Provenance: each value below was estimated by a machine-learned model emulating the named method, and none was calculated or measured. Some random noise has been added.

The ML-predicted r2SCAN result for the segregation energy per dopant atom of the Se_Si substitutional defect at the interface of Si(111) with an overlayer of Fe3Si (remark: an idealized interface) is -1.8 eV.
[ML-predicted r2SCAN] The segregation energy (minimum dopant energy over interface sites minus its energy within the semiconductor) for Ga at a site normally held by Si where La3In meets SiGe(110) (remark: an idealized interface) is -0.8 eV.
The ML-predicted r2SCAN value of the segregation energy (energy change on moving the dopant from inside the semiconductor to its most stable interface site) for an extra Co atom between lattice sites at the interface that Si(001) forms with TaGe2 (remark: an idealized interface) is -2.08 eV.
In the ML-predicted r2SCAN description of Ge on a host lattice site at the boundary between Si(111) and a film of Pt2Ga3 (remark: an idealized interface), the dopant segregation energy is 0.28 eV.
For an interface between HfMo2 (relaxed from COD 1522747) and SiGe(001) containing an interstitial Zn atom (remark: an idealized interface), the bulk-to-interface segregation energy at the ML-predicted r2SCAN level of theory is -1.9 eV.
Within the ML-predicted r2SCAN approximation, the interface segregation energy for substitutional Ga on the Si site where Rh2Si meets Si(111) (remark: an idealized interface) takes the value about -0.6 eV.
For the segregation energy (energy change on moving the dopant from inside the semiconductor to its most stable interface site) for the Co_i defect at the boundary between Ge(111) and a film of ZrSi2 (C49) (remark: an idealized interface), the ML-predicted r2SCAN value is -1.9 eV.
For an interstitial B atom in the interfacial region of Zr3Si2/Ge(111) (remark: an idealized interface), the interfacial segregation energy (energy at the preferred interface site, taking the semiconductor interior as zero) at the ML-predicted r2SCAN level of theory is -3.2 eV.
Property: dopant segregation energy (best interface site relative to the semiconductor interior, negative if the interface is preferred); system: substitutional Be on the Si site where YZn (relaxed from COD 1541248) meets Si(110) (remark: an idealized interface); ML-predicted r2SCAN value: about -2.2 eV.
System: YGa6 (relaxed from COD 1523759) on Si(111) with Se on a host lattice site at the interface (remark: an idealized interface); functional: ML-predicted r2SCAN; segregation energy per dopant atom: -1.7 eV.
In ML-predicted r2SCAN, the interface segregation energy associated with one Bi atom in place of a host Ge atom at the interface that Ge(001) forms with amorphous TiZrO4 (remark: an idealized interface; a learned potential made the glass) is about -0.3 eV.
If you need the segregation energy (best interface site versus semiconductor bulk, negative values favour pile-up) for an extra Pd atom between lattice sites sitting between the Na film and the Si(001) surface (remark: an idealized interface), ML-predicted r2SCAN gives -1.5 eV.
Here the dopant segregation energy for the Ru/SiGe(110) heterointerface hosting a single Te atom replacing Si (remark: an idealized interface) is given by ML-predicted r2SCAN as -2.3 eV.
